Note: every value here is a machine-learned estimate of the named method's result; none was calculated or measured. Some random noise has been added.

For Au(001) on HfO2(111) (baddeleyite structure) with Ti impurities at 1.3e15 cm⁻² trapped beneath the film (remark: not checked against measurements), surrogate r2SCAN gives the work of separation (relaxed separated slabs minus the joined interface, per unit area, with the impurity on its preferred side) as 1.99 J/m².
The surrogate r2SCAN functional places the segregation energy (best interface site versus semiconductor bulk, negative values favour pile-up) for an interface between TiPdGe and Si(001) containing an interstitial Cl atom (remark: an idealized interface) at about -3.2 eV.
The best-site segregation energy (interface minus semiconductor interior) obtained with surrogate r2SCAN for an interstitial Pt atom at the buried interface of Hf2Cu (relaxed from COD 1524980)-covered SiGe(110) (remark: an idealized interface) is about -2.74 eV.
For the binding energy (cost of moving the two defects far apart, all species neutral) of a vacancy left by a missing O atom in the first coordination shell of Sc on the Cu sublattice in cuprite Cu2O, surrogate HSE06 yields 0.30 eV.
Turning to one B atom in place of a host Ge atom paired with Se on a host lattice site at nearest-neighbour distance in germanium, the surrogate HSE06 defect-pair binding energy (all species neutral, positive for attraction) amounts to 1.0 eV.
For a system consisting of the centre in bixbyite Sc2O3 resulting from the capture of an extra C atom between lattice sites by a vacancy left by a missing Sc atom, the surrogate HSE06 pair stabilization energy (energy saved by combining two neutral defects into a neutral complex) is 6.72 eV.
For the first-neighbour pair formed by a vacancy on the O sublattice and the Sb_O substitutional defect in rutile GeO2, the surrogate HSE06 pair binding energy (energy of the isolated neutral defects minus that of the neutral pair) is 1.66 eV.
According to surrogate r2SCAN, the work of separation after relaxation for a film of Rh(001) on B-ended aluminium diboride-type NbB2(0001) with P at 1/2 monolayer coverage at the interface (remark: not checked against measurements) equals 1.10 J/m2.
For the Au(111)/FeSi-type RhSi(001) boundary decorated with B at an areal density of 6.4 nm^-2 (remark: not checked against measurements), we find the surrogate r2SCAN work of separation (relaxed separated slabs minus the joined interface, per unit area, with the impurity on its preferred side) to be 1.69 J/m2.
Density functional theory with surrogate HSE06 puts the pair binding energy for H on the N sublattice and Ga at a site normally held by B side by side in bulk hexagonal BN (remark: all defects neutral) at about 4.2 eV.
At the surrogate HSE06 level, the binding energy (energy released when two neutral defects form a neutral pair) for the nearest-neighbour configuration of Ta at a site normally held by Si and one H atom in an interstitial position in silicon is 1.7 eV.
As for a monovacancy with two Sn and two Ga substituted in its first shell in silicon (remark: all defects neutral), the total binding energy with surrogate HSE06 comes out at 4.9 eV.
In the case of one P atom in place of a host O atom and one Hf atom in an interstitial position side by side in TiO2 (P42/mnm), the pair binding energy (neutral charge states, negative if unbound) from surrogate HSE06 is 0.5 eV.
If surrogate HSE06 is used for an adsorbed Al atom and a single F adatom in adjacent positions in the monolayer MoS2 lattice, the resulting pair binding energy (energy of the isolated neutral defects minus that of the neutral pair) is 4.66 eV.
Property: separation energy per unit area (after relaxation, impurity kept on the side that minimizes the energy); system: Au(001) on CoSi(110) (FeSi structure) with an amount of N equivalent to 1 ML where the two meet (remark: not checked against measurements); surrogate r2SCAN value: about 0.3 J/m².
